Values estimated by a neural network for real and hypothetical materials (not first-principles results):

According to ML-r2SCAN with HSE06 band edges, a Cr atom occupying a Si lattice site in Ba2Si3O8 in P2_1/c (remark: further charges may be stable) has a donor level (+/0) above E_v of 2.19 eV. According to ML-r2SCAN meta-GGA, a-N0.84B0.16 (remark: a learned potential made the glass) has a formation energy E_f of -0.55 eV per atom. At the ML-r2SCAN+rVV10 with HSE06 band edges level, Pm-3m RbCaF3(110) on F-43m CuI(110) shows a valence band offset (RbCaF3 relative to CuI) of -4.88 eV. At the ML-r2SCAN meta-GGA level, Be8Si7GeN16 in Pnna shows a formation enthalpy of -1.26 eV per atom. At the ML-r2SCAN with HSE06 band edges level, ZnO (10-10) with a ZrRu overlayer (remark: this method failed a lab check) shows an electron Schottky barrier of -0.22 eV. According to ML-r2SCAN+rVV10, LaSe2Cl2 in C2/m has a formation enthalpy of -1.87 eV per atom. At the ML-r2SCAN meta-GGA level, Tl2CoF4 in I4/mmm shows an effective hole mass of 20.0 mₑ. According to ML-r2SCAN with HSE06 band edges, O-terminated diamond (111) with a ScPd3 overlayer (remark: this method failed a lab check) has an electron Schottky barrier of 4.10 eV. According to an ML model of a dielectric-dependent hybrid+SOC, SrSnO3/LaScO3, (001) orientation, at the in-plane lattice constant of SrSnO3 (remark: this method failed a lab check) has a valence band offset (SrSnO3 relative to LaScO3) of -0.64 eV. At the ML-r2SCAN meta-GGA level, Cs3RbTlAl3S8 in P-1 shows a bulk modulus B of 16.3 GPa. At the ML-r2SCAN meta-GGA level, NbRuPt6 in P4/mmm shows a plasma energy ħω_p of 3.62 eV. According to ML-r2SCAN meta-GGA, TiMoVW in F-43m has a formation enthalpy of -0.05 eV per atom. At the ML model of a dielectric-dependent hybrid+SOC level, PbTiO3/Ca0.5Pb0.5Sn0.75Ge0.25O3, (001) orientation, at the in-plane lattice constant of SrTiO3 (remark: this method failed a lab check) shows a valence band offset (PbTiO3 relative to Ca0.5Pb0.5Sn0.75Ge0.25O3) of 0.34 eV. According to ML-r2SCAN meta-GGA, InGaP2 (001) with a ZrIr2 overlayer has a specific interface energy γ_i of 0.35 J m-2. According to ML-r2SCAN meta-GGA, Sr3Hf on amorphous HfO2 with 4.5 O/nm² between them (remark: a learned potential made the glass) has a rigid work of separation of 3.03 J m-2. According to ML-HSE06 hybrid DFT, an I atom occupying a Te lattice site in CsAs2Te3 in Pnma (remark: further charges may be stable) has an acceptor level (0/−) above E_v of 1.03 eV.